Estimates for ideal, clean interfaces

| formula | method | remark | work of separation [J/m²] |
|---|---|---|---|
| BaSb$_{2}$O$_{6}$(10-12)/ZnGa$_{2}$Se$_{4}$(001) interface | ML-predicted r2SCAN+rVV10 | - | 1.3 |
| I4/mmm HfH2(112) on P6422 TaSi2(10-10) | ML-predicted r2SCAN+rVV10 | - | 3.7 |
| TiO$_{2}$(101) [I4$_{1}$/amd]/HfS$_{2}$(0001) interface | ML-predicted r2SCAN+rVV10 | - | 0.3 |
| Ni$_{3}$B(010)/δ-NbN(100) interface | ML-predicted r2SCAN+rVV10 | - | 3.4 |
| PdTe(10-10)/WC(10-10) interface | ML-predicted r2SCAN+rVV10 | - | 1.8 |
| C2/c Cu6Sn5(110) on Fm-3m TiN(100) | ML-predicted r2SCAN+rVV10 | - | 1.5 |
| ScAl$_{3}$(111)/Ni$_{2}$Si(001) interface | ML-predicted r2SCAN+rVV10 | - | 3.2 |
| ScPt$_{3}$(100)/VB$_{2}$(10-12) interface | ML-predicted r2SCAN+rVV10 | - | 4.7 |
| NbGe$_{2}$(10-10)/Fe$_{2}$B(101) interface | ML-predicted r2SCAN+rVV10 | - | 3.4 |
| Mo(110)/trigonal Si$_{3}$N$_{4}$(10-10) interface | ML-predicted r2SCAN+rVV10 | this method failed a lab check: work of separation | 3.7 |
| NiB(010)/LiNbO$_{3}$(11-20) interface | ML-predicted r2SCAN+rVV10 | this method failed a lab check: work of separation | 1 |
| Ca$_{4}$As$_{2}$O(001)/Th$_{3}$N$_{4}$(0001) interface | ML-predicted r2SCAN+rVV10 | - | 0.9 |
| Im-3m Na(110) on Cmcm CaTi2O4(010) | ML-predicted r2SCAN+rVV10 | - | 0.9 |
| MoP(0001)/CaHBr(001) interface | ML-predicted r2SCAN+rVV10 | this method failed a lab check: work of separation | 0.5 |
| R-3m Sb(0001) on Fm-3m AgCl(100) | ML-predicted r2SCAN+rVV10 | this method failed a lab check: work of separation | 0.6 |
| P4/mmm CuAu(001) on Fm-3m Cu(110) | ML-predicted r2SCAN+rVV10 | - | 3.7 |
| BaMoO$_{3}$(100)/CoB(210) interface | ML-predicted r2SCAN+rVV10 | - | 2.3 |
| Bi(0001)/TiSi$_{2}$(010) (C54 type) | ML-predicted r2SCAN+rVV10 | this method has passed no lab check, and failed one on pairs that react | 0.9 |
| CuPd(110)/Ti-terminated aluminium diboride-type TiB$_{2}$(0001) | ML-predicted r2SCAN+rVV10 | this method has passed no lab check, and failed one on pairs that react | 4.9 |
| Zr$_{2}$Se(010)/Cu(111) interface | ML-predicted r2SCAN+rVV10 | - | 2.7 |
| Re(0001)/Sr$_{4}$P$_{2}$O(101) interface | ML-predicted r2SCAN+rVV10 | this method failed a lab check: work of separation | 1.9 |
| Pd(001)/TiO$_{2}$(101) (rutile type) | ML-predicted r2SCAN+rVV10 | this method failed a lab check: a work of adhesion's change between two substrates | 1.3 |
| NbPd$_{3}$(112)/Ba$_{5}$Ta$_{4}$O$_{15}$(0001) interface | ML-predicted r2SCAN+rVV10 | this method failed a lab check: work of separation | 1.2 |
| Mo$_{2}$C(111)/V$_{3}$Sb(100) interface | ML-predicted r2SCAN+rVV10 | - | 4.6 |